Estimates for ideal, clean interfaces

At the ML-predicted r²SCAN+rVV10 level, cubic YPt3(110) on top of hexagonal MnSb(10-10) shows a work of separation (WoS) of 3.3 J/m^2.

At the ML-predicted r²SCAN+rVV10 level, cubic FeNi3(100) on top of monoclinic TiS3(001) (remark: this method failed a lab check: work of separation) shows a work of separation (WoS) of 2.5 J/m^2.

According to ML-predicted r²SCAN+rVV10, monoclinic BiVO4(010) on top of monoclinic TiS3(001) has a work of separation (WoS) of 0.3 J/m^2.

At the ML-predicted r²SCAN+rVV10 level, orthorhombic BaPd(010) on top of orthorhombic ScGe(111) shows a work of separation (WoS) of 1 J/m^2.

According to ML-predicted r²SCAN+rVV10, cubic YbHg(100) on top of NiAs-type RhTe(10-11) has a work of separation (WoS) of 2.6 J/m^2.

At the ML-predicted r²SCAN+rVV10 level, orthorhombic BaBr2(001) on top of rhombohedral Bi2Te2S(0001) shows a work of separation (WoS) of 0.3 J/m^2.

According to ML-predicted r²SCAN+rVV10, hexagonal Re(0001) on top of tetragonal Zr2Si(211) has a work of separation (WoS) of 4.3 J/m^2.

At the ML-predicted r²SCAN+rVV10 level, D022 NbGa3(001) on top of tetragonal CuBSe2(110) (remark: this method failed a lab check: work of separation) shows a work of separation (WoS) of 0.9 J/m^2.